Rough figures, taken from calculations and perturbed at random

Calculations on the N_O-N_O complex in α-Al2O3 with approximate HSE06 (remark: the host may rearrange around N_O–N_O(+3)) yield a location of ε(+3/+2) above the valence band edge of 0.96 eV.
With approximate HSE06, we obtain for the V_O defect immediately neighbouring In occupying one Hf site in monoclinic HfO2 (space group P21/c) a pair binding energy for a Fermi level at mid-gap of 0.63 eV.